Values estimated by a neural network for real and hypothetical materials.

We ran ML-HSE06 on amorphous GeAsSe (atomic ratio Ge:As:Se = 7:16:77) (remark: a learned potential made the glass) and found that its predicted bandgap energy with band tails omitted is 2.25 eV. We ran ML-r2SCAN on amorphous Sb64Sc25Ti11 oxynitride with 18% N (remark: a learned potential made the glass) and found that its predicted Eg including tail states is 2.32 eV.